Surrogate-model predictions for materials that may not exist.

ML-r2SCAN+rVV10 with HSE06 band edges run on monolayer α-In2Se3 (tetrahedral In down) on NbN(100) (remark: this method failed a lab check) finished: electron barrier = 0.00 eV
ML-HSE06 hybrid DFT run on Pd5Ca3BaF26 (space group R-3) finished: electronic permittivity = 2.64
ML-r2SCAN meta-GGA run on Ni6Co5Si (space group P4/mmm), (111) slab finished: work function = 4.64 eV
ML-r2SCAN+rVV10 run on RuAl(110) on top of Y2Si2O7(111) (thortveitite structure) (remark: this method failed a lab check) finished: work of separation = 1.07 J/m²
ML-r2SCAN meta-GGA run on Ca2Ti2GeO8 (space group P2/m), (301) surface, from the bulk band edges finished: ionization potential = 6.92 eV
ML-r2SCAN meta-GGA run on Zr5Si3 on GaP(110) finished: interface energy = 0.16 J/m²
ML-r2SCAN+rVV10 with HSE06 band edges run on NbSi2(10-10)/MgCN2(11-20) (remark: this method failed a lab check) finished: electron barrier = 1.92 eV
ML-r2SCAN+rVV10 run on Sn3SrTe4 (space group P4/mmm), (111) slab finished: surface energy = 0.38 J/m²
ML-HSE06 hybrid DFT run on In2CaTe4 (space group I-4) finished: electronic permittivity = 6.75
ML-r2SCAN meta-GGA run on largely disordered MoTl–Al2O3 interface (remark: a learned potential made the glass) finished: unrelaxed work of separation = 0.71 J/m²
ML-r2SCAN+rVV10 run on GeSb2Se4 in bilayer form (remark: this method failed a lab check) finished: work of separation = 0.322 J/m²
ML-HSE06 with spin–orbit coupling run on InP0.875As0.125/InP0.5625As0.4375 interface on a (001) In0.5Al0.5P substrate (remark: this method failed a lab check) finished: electron barrier from the first layer into the second = -0.13 eV
ML-r2SCAN+rVV10 run on Rh(111) on top of K-terminated KMgF3(001) (cubic perovskite structure) (remark: this method failed a lab check) finished: work of separation = 0.38 J/m²
ML-r2SCAN meta-GGA run on Cu2PdTi3 (space group R-3m) finished: resistivity at 300 K = 56 μΩ cm
ML-r2SCAN+rVV10 with HSE06 band edges run on single-layer PbI2/Ag(110) interface (remark: this method failed a lab check) finished: electron barrier = -0.26 eV
ML-r2SCAN meta-GGA run on Cu9Sc2Dy (space group P6_3/mmc), (0001) slab finished: surface energy = 1.49 J/m²